ML-DFT-r2SCAN gives HfO2 covered by Ag3Zr (remark: a learned potential made the glass; this method failed a lab check) a gate electrode EWF of 3.7 eV.

ML-DFT-r2SCAN predicts that Cd3Fe on amorphous ZrO2 (remark: a learned potential made the glass; this method failed a lab check) has a gate electrode EWF of 3.9 eV.

ML-DFT-r2SCAN gives SiO2 covered by Co3Hf (remark: a learned potential made the glass; this method failed a lab check) a gate electrode EWF of 4.0 eV.

ML-DFT-r2SCAN gives HfO2 covered by crystalline IrC, interfacial oxygen 7 nm⁻² (remark: a learned potential made the glass; this method failed a lab check) a gate electrode EWF of 5.0 eV.

ML-DFT-r2SCAN predicts that crystalline Mo3NbC4 on amorphous Al2O3 (remark: a learned potential made the glass; this method failed a lab check) has a gate electrode EWF of 4.2 eV.

ML-DFT-r2SCAN gives ZrO2 covered by W3Nb (remark: a learned potential made the glass; this method failed a lab check) a gate electrode EWF of 4.0 eV.

ML-DFT-r2SCAN predicts that HfSiO4 covered by CoNb (remark: a learned potential made the glass; this method failed a lab check) has a gate electrode EWF of 4.1 eV.

ML-DFT-r2SCAN gives crystalline Ti3Tl on amorphous ZrO2 (remark: a learned potential made the glass; this method failed a lab check) a gate electrode EWF of 3.7 eV.

ML-DFT-r2SCAN predicts that crystalline Ir3Ta on amorphous HfO2 with 4.5 O/nm² between them (remark: a learned potential made the glass; this method failed a lab check) has a gate electrode EWF of 4.9 eV.

ML-DFT-r2SCAN predicts that HfO2 covered by Re3Tl (remark: a learned potential made the glass; this method failed a lab check) has a gate electrode EWF of 4.2 eV.

ML-DFT-r2SCAN predicts that HfO2 covered by In3Ti, interfacial oxygen 4.5 nm⁻² (remark: a learned potential made the glass; this method failed a lab check) has a gate electrode EWF of 4.2 eV.

ML-DFT-r2SCAN predicts that Al2O3 covered by largely disordered SiIn (remark: a learned potential made the glass; this method failed a lab check) has a gate electrode EWF of 4.0 eV.